Estimated by a model fitted to DFT

According to ML-estimated r²SCAN+rVV10, a Fe(110)/CoSi2(111) stack has an interfacial work of separation of 4.1 J m⁻².
At the ML-estimated r²SCAN+rVV10 level, an YZn(100)/LaSn3(111) stack shows an interfacial work of separation of 2.2 J m⁻².
According to ML-estimated r²SCAN+rVV10, a LiAlSi(110)/Gd2Sn2O7(110) stack has an interfacial work of separation of 1.3 J m⁻².
At the ML-estimated r²SCAN+rVV10 level, a trigonal GeO2(10-10)/BaMg2Bi2(0001) stack shows an interfacial work of separation of 2.1 J m⁻².
At the ML-estimated r²SCAN+rVV10 level, a Ga(001)/Ti3O(0001) stack shows an interfacial work of separation of 3.4 J m⁻².
According to ML-estimated r²SCAN+rVV10, a NdCd(111)/Ir2P(100) stack has an interfacial work of separation of 4.2 J m⁻².
At the ML-estimated r²SCAN+rVV10 level, a TiW(100) [bcc (100)]/CoAl(110) stack shows an interfacial work of separation of 3.9 J m⁻².
According to ML-estimated r²SCAN+rVV10, a PrB6(111)/NbSb2(001) stack has an interfacial work of separation of 2.2 J m⁻².
According to ML-estimated r²SCAN+rVV10, an YB12(111)/BeO(0001)A stack (remark: this method failed a lab check: work of separation) has an interfacial work of separation of 3.2 J m⁻².
According to ML-estimated r²SCAN+rVV10, a Cu(111)/PtIn2(110) stack has an interfacial work of separation of 2.5 J m⁻².
According to ML-estimated r²SCAN+rVV10, I4/mmm BaO2(001) on R-3m B6O(01-12) has an interfacial work of separation of 3.2 J m⁻².
At the ML-estimated r²SCAN+rVV10 level, a CuS(0001)/AlN(10-10) stack (remark: this method failed a lab check: work of separation) shows an interfacial work of separation of 1.6 J m⁻².